Rough figures, taken from calculations and perturbed at random

- HfZrO4 (Pc), N on O's site next to Si on Hf's site, an ordered alloy: approximate DFT-HSE06 (3+/2+) charge transition level above the VBM 2.73 eV
- β-Si$_3$N$_4$, complex formed by Ge substituting for Si and Hf substituting for Si: approximate DFT-HSE06 (0/2-) charge transition level above the VBM 4.37 eV
- 4H-SiC (P63mc), F on C's site next to P on Si's site: approximate DFT-HSE06 (+/0) charge transition level above the VBM 2.37 eV
- hafnon (HfSiO$_4$), complex formed by F substituting for O and P substituting for Si: approximate DFT-HSE06 (2+/0) charge transition level above the VBM 4 eV